Output of a DFT surrogate for known or invented materials (not first-principles results)

| formula | space group | case | theory | remark | result |
|---|---|---|---|---|---|
| amorphous La–Si–Ta–Ti–O (10.8 at.% La, 9.8 at.% Si, 8.4 at.% Ta, 4.7 at.% Ti and 66.3 at.% O) | - | - | an ML model of a learned potential | - | mass density ρm 5.32 g cm⁻³ |
| orthorhombic Zn2PdCa3 | No. 62 | - | ML-r²SCAN | - | plasma energy ħω_p 2.84 eV |
| CsAs2Se3 | Pnma | I on Se's site, in the growth that favours it most | ML-r2SCAN+rVV10 with HSE06 band edges | further charges may be stable | midgap formation energy 1.17 eV |
| monoclinic H2RhPbOF10 | No. 7 | - | ML-r2SCAN+rVV10 | - | conduction-band effective mass 14.5 m_0 |
| tetragonal TiZn2O4 | - | (110)-oriented surface, from the bulk band edges | ML-HSE06 | - | ionisation energy 7.23 eV |
| ZrSn2O6 | R-3m | (01-15) surface | ML-r2SCAN+rVV10 | - | ionisation energy 7.26 eV |
| monoclinic SnPbLi2Cl6 | No. 12 | - | ML-r2SCAN+rVV10 | - | hole effective mass 1.19 m_0 |
| InP(100) with an YB2 overlayer | - | - | ML-r2SCAN with HSE06 band edges | this method failed a lab check | φBn 0.16 eV |